ZnIn2 [I4/mmm], neutral In vacancy, In-rich by ML-r²SCAN -> unrelaxed formation energy 0.501 eV
SrAg$_3$Sn$_2$ [C2/m, no. 12], neutral Sr-site vacancy ($\mathrm{V_{Sr}}$), Sr-rich by ML-r²SCAN -> unrelaxed formation energy 3.33 eV
Zr$_5$N$_4$ [R$\bar{3}$m, no. 166], neutral N-site vacancy ($\mathrm{V_{N}}$), N-rich by ML-r²SCAN -> unrelaxed formation energy 3.80 eV
VZn6 [R-3], neutral V vacancy, V-rich by ML-r²SCAN -> unrelaxed formation energy 1.46 eV
Ca$_2$CdGe$_2$O$_7$ [P$\bar{4}$2$_1$m, no. 113], neutral Ca-site vacancy ($\mathrm{V_{Ca}}$), Ca-rich by ML-r²SCAN -> unrelaxed formation energy 11.2 eV
SbGa$_3$P$_4$ [P$\bar{4}$3m, no. 215], neutral Sb-site vacancy ($\mathrm{V_{Sb}}$), Sb-rich by ML-r²SCAN -> unrelaxed formation energy 2.61 eV
Sc$_2$NiAs$_2$Se [P4/nmm, no. 129], neutral Ni-site vacancy ($\mathrm{V_{Ni}}$), Ni-rich by ML-r²SCAN -> unrelaxed formation energy 0.73 eV
triclinic Mg$_2$V$_2$O$_7$, neutral O-site vacancy ($\mathrm{v_{O}}$), O-rich by ML-r²SCAN -> unrelaxed formation energy 5.10 eV